Learned estimates of DFT results for possibly hypothetical materials:

ML-r²SCAN run on Ni₅CuRu₃ (space group P6̄2m, #189) finished: interband ε2 at 0.5 eV = 152
ML-r²SCAN run on Cu₇Ag (space group Pmmm, #47) finished: interband ε2 at 0.5 eV = 16
ML-r²SCAN run on TiWMn₂ (space group P4/mmm, #123) finished: interband ε2 at 0.5 eV = 8
ML-r²SCAN run on Li₂Zr₉BSe₃S₃ (space group Cmc2₁, #36) finished: interband ε2 at 0.5 eV = 44
ML-r²SCAN run on MgZrOP (space group P6₃mc, #186) finished: interband ε2 at 0.5 eV = 1.8
ML-r²SCAN run on Pd₃GaSb₂ (space group Cmcm, #63) finished: interband ε2 at 0.5 eV = 88
ML-r²SCAN run on LaYNi₂ (space group Amm2, #38) finished: interband ε2 at 0.5 eV = 52
ML-r²SCAN run on Sr₃Pd₃Sb (space group Cmcm, #63) finished: interband ε2 at 0.5 eV = 42
ML-r2SCAN+rVV10 run on Mg₅N₃ (space group Cmcm, #63) finished: interband ε2 at 0.5 eV = 3.3
ML-r²SCAN run on MgRh₂Ga₃ (space group Cmmm, #65) finished: interband ε2 at 0.5 eV = 34
ML-r²SCAN run on Hf₂AuIn (space group P4/mmm, #123) finished: interband ε2 at 0.5 eV = 52
ML-r²SCAN run on ZrRhAl₅ (space group P4/mmm, #123) finished: interband ε2 at 0.5 eV = 24
ML-r²SCAN run on LaNiPdBi₂ (space group P2₁/m, #11) finished: interband ε2 at 0.5 eV = 66
ML-r²SCAN run on Mg₈Be₄BiIrSe₂ (space group P2/m, #10) finished: interband ε2 at 0.5 eV = 17
ML-r²SCAN run on Ca₃Rh₄Ge₄ (space group Immm, #71) finished: interband ε2 at 0.5 eV = 58
ML-r2SCAN+rVV10 run on YScSb2 (space group R-3m) finished: interband ε2 at 0.5 eV = 1.8
ML-r²SCAN run on TiCr2Mn (space group F-43m) finished: interband ε2 at 0.5 eV = 45
ML-r²SCAN run on Sr₈La₄Ag₃Pd₃₆ (space group Im3̄m, #229) finished: interband ε2 at 0.5 eV = 49
ML-r²SCAN run on Ti₃Cu₄P₂ (space group Cmmm, #65) finished: interband ε2 at 0.5 eV = 52
ML-r²SCAN run on CaNb₇V₂SiC₈ (space group Pmmm, #47) finished: interband ε2 at 0.5 eV = 60
ML-r²SCAN run on Mg4Sc4Ag2Pd3Pt3 (space group F-43m) finished: interband ε2 at 0.5 eV = 135
ML-r²SCAN run on CaCoGa₆ (space group P4/mmm, #123) finished: interband ε2 at 0.5 eV = 69
ML-r²SCAN run on SrAg₈Ga₄ (space group I4/mmm, #139) finished: interband ε2 at 0.5 eV = 88
ML-r²SCAN run on Hf₂SnTl₃ (space group P4̄m2, #115) finished: interband ε2 at 0.5 eV = 59
ML-r²SCAN run on Ge5Zn5Ga2 (space group C2/m) finished: interband ε2 at 0.5 eV = 37
ML-r²SCAN run on LaRuGeGa₂ (space group P4/nmm, #129) finished: interband ε2 at 0.5 eV = 49
ML-r²SCAN run on Y3ZnGe4Pt4 (space group P2/c) finished: interband ε2 at 0.5 eV = 62
ML-r²SCAN run on LaSc₆Zn₂In₂CuNi₅ (space group I4/mmm, #139) finished: interband ε2 at 0.5 eV = 77
ML-r²SCAN run on Zr₂Ni₃CuSc₂ (space group P3m1, #156) finished: interband ε2 at 0.5 eV = 69
ML-r²SCAN run on Y2InPdO (space group P4/mmm) finished: interband ε2 at 0.5 eV = 24
ML-r²SCAN run on Cd2Sn3 (space group I4/mmm) finished: interband ε2 at 0.5 eV = 102
ML-r²SCAN run on Hf₃AuN (space group R3̄c, #167) finished: interband ε2 at 0.5 eV = 22